Neural-network predictions for materials that may not exist.

[ML-r2SCAN] Na2CeNpS4 in P2/m, (21-2) surface: filled surface-state position with respect to the VB maximum = 0.162 eV